ML estimates for possibly hypothetical materials

GaN channel with an a-Al0.8Zr0.2Se1.37N0.15 dielectric; ML-r²SCAN with hybrid band edges (remark: a learned potential made the glass; this method failed a lab check); electron tunneling barrier 1.34 eV
Na6Zn2HgSe2S4 (Ibam), (001) surface; ML-r²SCAN+rVV10; E_vac − E_VBM 4.10 eV
Ir(001)/Si3N4(10−10) (α-silicon nitride structure) interface; ML-r²SCAN+rVV10 with HSE06 band edges; n-type Schottky barrier height 4.21 eV
ZnSb4Al4S (R3m), S-site vacancy (V_S), in the growth that favours it most; ML-r²SCAN with HSE06 band edges (remark: further charges may be stable); ΔHf (EF = E_VBM + Eg/2) 1.83 eV
interface between VPd3 and α-Ga2O3(0001); ML-r²SCAN with HSE06 band edges (remark: this method failed a lab check); n-type Schottky barrier height 1.00 eV
Al2CS (I-42d); ML-r2SCAN meta-GGA; hole effective mass mp* 0.96 m_e
AlSi2C2N (Pmn21); ML-HSE06 hybrid DFT; predicted VBM–CBM gap 3.06 eV
P2/c GdTaO4(010) on R-3c Cr2O3(01-12); ML-r²SCAN+rVV10 (remark: this method failed a lab check); ideal work of separation (W_sep) 2.27 J/m^2
amorphous Al50Si39Ti11 oxide; ML-r²SCAN+rVV10 (remark: a learned potential made the glass); volumetric mass density 2.81 g cm⁻³
Cu4Ir6As11Te9 (P1), (001) surface plane; ML-RPBE; C adsorption energy (RPBE) 3.74 eV
glassy SiO2-GeO2-ZrO2 (molar ratio 44:41:15); ML-r²SCAN with HSE06's shift (remark: a learned potential made the glass; this method failed a lab check); predicted band gap energy by the Tauc method 5.74 eV
ZnBe3Te4 (P-43m), N on Te's site; ML-r²SCAN with HSE06 band edges (remark: further charges may be stable); acceptor ionization energy (−/0) 0.09 eV